Properties predicted by machine learning for possibly hypothetical materials (not first-principles results).

KMgF3(110)/Ni(001) interface / ML-r2SCAN+rVV10 with HSE06 band edges / φBn: 3.37 eV